Estimated by a model fitted to DFT

ML-estimated r2SCAN+rVV10 gives Pm-3m FeNi3(100) on Fm-3m Au(100) a work of separation of 3.42 J/m2. ML-estimated r2SCAN+rVV10 gives Pm-3m NiAl(110) on I4/mcm Co2B(110) a work of separation of 4.09 J/m2. ML-estimated r2SCAN+rVV10 predicts that a film of Ra(110) [Im-3m] on YB12(110) [Fm-3m] has a work of separation of 2.36 J/m2. ML-estimated r2SCAN+rVV10 gives Ni(111) on Ni2B(101) (CuAl2 structure) (remark: this method has passed no lab check, and failed one on pairs that react) a work of separation of 4.22 J/m2. ML-estimated r2SCAN+rVV10 gives Ag(001) on a PbWO4(101) (scheelite structure) substrate (remark: this method failed a lab check: a work of adhesion's change between two substrates) a work of separation of 0.6 J/m2. ML-estimated r2SCAN+rVV10 predicts that Pmc21 ScAlN2(010) [wurtzite (10-10)] on P-3m1 La2O3(0001) has a work of separation of 1.65 J/m2. ML-estimated r2SCAN+rVV10 gives Cmcm BaZnOS(010) on C2/m AlNbO4(001) a work of separation of 0.49 J/m2. ML-estimated r2SCAN+rVV10 predicts that a film of NiB(111) [Cmcm] on NbAs(101) [I41md] has a work of separation of 2.78 J/m2. ML-estimated r2SCAN+rVV10 gives Cmcm ZrSi2(010) on Pm-3m CsPbBr3(100) (remark: this method failed a lab check: work of separation) a work of separation of 1.37 J/m2. ML-estimated r2SCAN+rVV10 predicts that a film of PrB6(111) [Pm-3m] on Ru2Si(010) [Pnma] has a work of separation of 2.84 J/m2. ML-estimated r2SCAN+rVV10 predicts that Ru(0001) on a MoB(110) (α-MoB structure) substrate (remark: this method has passed no lab check, and failed one on pairs that react) has a work of separation of 4.7 J/m2. ML-estimated r2SCAN+rVV10 predicts that a film of Ir(100) [Fm-3m] on CuAlO2(11-20) [R-3m] (remark: this method failed a lab check: work of separation) has a work of separation of 1.94 J/m2.